ML estimates:

ML-r²SCAN gives Ba6Np4CrMoO18 (P21) an electron band mass of 11 m₀. ML-OFR2 gives Mg3Co8Si7B4 (I4mm, tetragonal) a ΔHf of -0.4 eV atom⁻¹. ML-r²SCAN with HSE06's shift gives amorphous Zn73W27 oxide (remark: a learned potential made the glass; this method failed a lab check) an estimated optical gap E_opt from Tauc extrapolation of 3.8 eV. ML-r²SCAN+rVV10 predicts that Na4Si2S3Br2 (Fddd, orthorhombic) (T/K = 300) has a monoisotopic lattice thermal conductivity of 0.9 W/(m K). ML-r²SCAN gives a solid solution of iridium in molybdenum at a temperature of 750 K an intergranular segregation free energy of -1.3 eV. ML-r²SCAN+rVV10 gives a-La2O3–Al2O3 (51 mol% La2O3, 49 mol% Al2O3) (remark: a learned potential made the glass) a per-atom formation energy of -3.5 eV atom⁻¹. ML-r²SCAN gives TiTaN3 (01-12) (R-3, rhombohedral) a surface formation energy of 1.5 J m-2. ML-r²SCAN+rVV10 predicts that a-(ZrO2)0.621(Al2O3)0.207(La2O3)0.172 (remark: a learned potential made the glass) has a per-atom formation energy of -3.6 eV atom⁻¹. ML-r²SCAN+rVV10 gives Bi4InGe7 (C2/m, monoclinic) an estimated electronic band gap of 0.0 eV. ML-r²SCAN+rVV10 gives the Ti2N(111)–CuAu(101) interface (remark: this method failed a lab check) a work of separation W_sep of 2.7 J m-2. ML-DD-RSH-CAM predicts that H_i in molybdic oxide (Pna21, orthorhombic) (remark: further charges may be stable) has a (1+/0) level relative to the valence band maximum of 3.4 eV. ML-r²SCAN predicts that Nd6CuNiIr6 (R3m, rhombohedral) has an electrical resistivity at 300 K of 75 μΩ cm. ML-r²SCAN+U predicts that NdMn4Fe5O15 (011) (Cmce, orthorhombic) (from the bulk band edges) (remark: 4f levels left out) has an ionisation energy of 5.6 eV. ML-r²SCAN gives a dilute V solute in Ge (Fm-3m) a dissolution energy from the elemental solute of 0.6 eV. ML-r²SCAN gives InGaAs2(110) contacted by PtGe an interface energy per unit area of 0.6 J m-2. ML-r²SCAN+rVV10 predicts that a film of Ni3Se2(10-11) on AgInTe2(110) (remark: this method failed a lab check) has a work of separation W_sep of 0.6 J m-2.